Estimates, from a fitted model

A: Mg0.98Cu0.02UB2O7 has an ML-estimated mean atomic volume of 11.33 Å³.